Machine-learning estimates, not calculations

estimated DFT-HSE06 predicts that the copper-fluorine pair (Cu_{Hf}–F_{i}) in monoclinic HfO2 (P21/c, #14) has a binding energy (positive if they attract) (Cu_Hf(-1) + F_i(0) → Cu_Hf–F_i(-1)) of 1.36 eV.